Estimates for ideal, clean interfaces

crystal	method	remark	result
LaPt2(111) deposited on SrTiN2(001)	ML-estimated r²SCAN+rVV10	this method failed a lab check: work of separation	work of separation (WoS) 1.24 J/m²
I41/amd MoB(001) on R-3m NaErS2(10-14)	ML-estimated r²SCAN+rVV10	this method failed a lab check: work of separation	work of separation (WoS) 1 J/m²
Ni(111) deposited on InSe(0001) [P63/mmc]	ML-estimated r²SCAN+rVV10	this method failed a lab check: work of separation	work of separation (WoS) 1.08 J/m²
Nb3Sn(100) deposited on YMg(100)	ML-estimated r²SCAN+rVV10	-	work of separation (WoS) 2.86 J/m²
P6/mmm TaB2(10-12) on P2/c YTaO4(11-1)	ML-estimated r²SCAN+rVV10	this method failed a lab check: work of separation	work of separation (WoS) 1.85 J/m²
ZnAl2O4(001) (spinel structure) covered by Ir(001)	ML-estimated r²SCAN+rVV10	this method failed a lab check: a work of adhesion's change between two substrates	interfacial cleavage energy 1.24 J/m²
NiB(110) deposited on ZrTe2(0001)	ML-estimated r²SCAN+rVV10	-	work of separation (WoS) 1.08 J/m²
Co2MnGe(111) deposited on Nb(110)	ML-estimated r²SCAN+rVV10	-	work of separation (WoS) 4.8 J/m²
PtSn(10-10) deposited on Pb(111)	ML-estimated r²SCAN+rVV10	-	work of separation (WoS) 1.44 J/m²
BaAg2(112) deposited on ZrS2(0001)	ML-estimated r²SCAN+rVV10	this method failed a lab check: work of separation	work of separation (WoS) 1.2 J/m²
Fm-3m LaMg3(100) on Fm-3m GeTe(100)	ML-estimated r²SCAN+rVV10	this method failed a lab check: work of separation	work of separation (WoS) 1.76 J/m²
YB6(111) (calcium hexaboride structure) covered by V(110)	ML-estimated r²SCAN+rVV10	this method has passed no lab check, and failed one on pairs that react	interfacial cleavage energy 4.05 J/m²
TiRu(100) deposited on SrY2O4(001)	ML-estimated r²SCAN+rVV10	this method failed a lab check: work of separation	work of separation (WoS) 1.86 J/m²
AlTi4N3(0001) deposited on LaZn(110)	ML-estimated r²SCAN+rVV10	-	work of separation (WoS) 2.86 J/m²
KYS2(0001) deposited on Cs2Se3(110)	ML-estimated r²SCAN+rVV10	-	work of separation (WoS) 0.45 J/m²
RuAl(110) deposited on LiGa(100)	ML-estimated r²SCAN+rVV10	-	work of separation (WoS) 2.64 J/m²
TiSi2(010) [Cmcm] deposited on CaWO4(112)	ML-estimated r²SCAN+rVV10	this method failed a lab check: work of separation	work of separation (WoS) 1.47 J/m²
Cs(110) deposited on SrSn(010)	ML-estimated r²SCAN+rVV10	-	work of separation (WoS) 0.27 J/m²
Ni3C(01-12) deposited on WSi2(110)	ML-estimated r²SCAN+rVV10	-	work of separation (WoS) 4.45 J/m²
P63/mmc Mo2GaC(0001) on P42/mnm IrO2(101)	ML-estimated r²SCAN+rVV10	-	work of separation (WoS) 5.03 J/m²
Dy(10-11) deposited on Ni3C(01-12)	ML-estimated r²SCAN+rVV10	-	work of separation (WoS) 3.93 J/m²
I4/mmm Sr4As2O(101) on P42/nmc ZrO2(101)	ML-estimated r²SCAN+rVV10	-	work of separation (WoS) 0.89 J/m²
Fm-3m TiC(100) on P213 FeSi(110)	ML-estimated r²SCAN+rVV10	this method failed a lab check: work of separation	work of separation (WoS) 2.96 J/m²
DyH2(111) deposited on ScPt3(111)	ML-estimated r²SCAN+rVV10	-	work of separation (WoS) 2.98 J/m²